Within ML-r2SCAN+rVV10, C28H24MnN18 in P-1 is found to have a shear modulus of 5.4 GPa. Within ML-r2SCAN+rVV10, Bi2ON in #141 is found to have a shear modulus of 26.7 GPa.